Surrogate-model predictions

Q: What does surrogate HSE06 give for Se on the Si sublattice and Zr on the Si sublattice on neighbouring sites in 4H-SiC (space group P63mc) (remark: shallow levels aren't counted)?
A: The 0/-1 level relative to the VBM is 2.83 eV.